Rough figures, taken from calculations and perturbed at random

monoclinic HfO2 (P21/c), W occupying one Hf site paired with the Ba-on-Hf substitution at nearest-neighbour distance by approximate HSE06 (remark: the host may rearrange around Ba_Hf–W_Hf(+2)) => position of the +2/+1 level above the VBM 0.64 eV